ML-r2SCAN+rVV10 gives AgHg2InSe4 (space group Cm) a modulus of rigidity of 11.6 GPa. ML-r²SCAN predicts that Ba4Mn2Hf2O11 (space group P42/mmc) has a modulus of rigidity of 84 GPa. ML-r²SCAN gives NaLiZn3O4 (space group P1) a modulus of rigidity of 40.6 GPa. ML-r2SCAN+rVV10 gives SrLa2Sn2Se (space group Pmmn) a modulus of rigidity of 31.3 GPa. ML-r2SCAN+rVV10 gives SrCeMnAlO6 (space group P4/nmm) a modulus of rigidity of 111 GPa. ML-r²SCAN predicts that Ca2ScRuO6 (space group P21/c) has a modulus of rigidity of 92 GPa. ML-r2SCAN+rVV10 predicts that C8H8ClNO (space group Cc) has a modulus of rigidity of 5.4 GPa. ML-r²SCAN predicts that Mn3Al14Zn15Fe16Co18 (space group P6/mmm) has a modulus of rigidity of 63 GPa. ML-r2SCAN+U gives V25O32 (space group P1) a modulus of rigidity of 86 GPa. ML-r²SCAN predicts that Ti7Fe7In2 (space group P21/m) has a modulus of rigidity of 58 GPa. ML-r²SCAN predicts that La12YCo7 (space group R-3) has a modulus of rigidity of 9.9 GPa. ML-r2SCAN+rVV10 gives ZnIn3PS2O2 (space group P1) a modulus of rigidity of 22.5 GPa.